# Surrogate-model predictions for possibly hypothetical materials (not first-principles results)

## film of TaAl3 on BP(001)
ML-r2SCAN with HSE06 band edges results
remark: this method failed a lab check
electron barrier: 1.00 eV

## film of MgRh on InAlAs2(001)
ML-r2SCAN with HSE06 band edges results
remark: this method failed a lab check
electron barrier: 0.54 eV

## film of LaPb3 on Si(001), with Pt segregated at the interface
ML-r2SCAN with HSE06 band edges results
remark: this method failed a lab check
electron barrier: 0.32 eV

## InP3 on ZnO(0001)
ML-r2SCAN with HSE06 band edges results
remark: this method failed a lab check
electron barrier: -0.31 eV

## ScH2 on H-terminated diamond(110)
ML-r2SCAN with HSE06 band edges results
remark: this method failed a lab check
electron barrier: 4.80 eV

## film of Er5Si3 on diamond(111)
ML-r2SCAN with HSE06 band edges results
remark: this method failed a lab check; 4f levels left out
electron barrier: 4.08 eV

## Sc3CoC4 on ZnS(001)
ML-r2SCAN with HSE06 band edges results
remark: this method failed a lab check
electron barrier: 0.77 eV

## Nb5Si3 on InAs(001)
ML-r2SCAN with HSE06 band edges results
remark: this method failed a lab check
electron barrier: -0.36 eV

## YS on SiGe(001)
ML-r2SCAN with HSE06 band edges results
remark: this method failed a lab check
electron barrier: 0.82 eV

## Al on ZnO(0001)
ML-r2SCAN with HSE06 band edges results
remark: this method failed a lab check
electron barrier: -0.60 eV

## film of PtSi on Ge(001)
ML-r2SCAN with HSE06 band edges results
remark: this method failed a lab check
electron barrier: 0.65 eV

## film of TiAl on AlN(0001)
ML-r2SCAN with HSE06 band edges results
remark: this method failed a lab check
electron barrier: 2.97 eV